Surrogate-model predictions

According to ML-r2SCAN+rVV10, Fd-3m LiZn(110) on Pm-3m HoRh(110) has a work of interfacial separation of 2.2 J m⁻².